Surrogate-model predictions for real and hypothetical materials (not first-principles results)

* cubic Lu2CdS4 (#227), V(S)^0, S-rich limit: ML-r2SCAN+rVV10 ΔE_f 3.84 eV
* monoclinic La2AgAu (#11): ML-PBEsol enthalpy of formation -0.51 eV atom⁻¹
* rhombohedral BaTmCuS5 (#148): ML-r2SCAN ε(0) 13.6
* melt-quenched amorphous Ga27Te73 (at.%): ML-r2SCAN+rVV10 (remark: a learned potential made the glass) ρ 5.43 g/cc
* metallic rhodium, dilute P impurity: ML-r2SCAN solution energy relative to the elemental solute -0.63 eV
* orthorhombic RuB2 (001) on La10Ge8Te3 (10-10) (P6/mmm): ML-r2SCAN+rVV10 (remark: this method failed a lab check) ideal work of separation 2.47 J/m2
* monoclinic NaScTiO4 (#15), (0 0 1) surface plane, from the bulk band edges: ML-HSE06 ionization energy 6.76 eV
* melt-quenched amorphous (SnO2)0.723(In2O3)0.13(HfO2)0.147: ML-r2SCAN with HSE06's shift (remark: a learned potential made the glass; this method failed a lab check) estimated Tauc band gap 2.56 eV
* trigonal ordered Mg0.9375Cd0.0625Te (#143): ML-r2SCAN, without spin-orbit coupling, over all directions average electron effective mass 0.221 mₑ
* BaAl2SbO10 (P-1): ML-r2SCAN hole eff. mass 9.0 mₑ
* triclinic Fr5I6Cl4O30 (#1): ML-r2SCAN clamped-ion permittivity ε_∞ computed with the r2SCAN functional 3.13
* monoclinic HfZrRh2Bi2 (#6): ML-r2SCAN ε(0) 25.3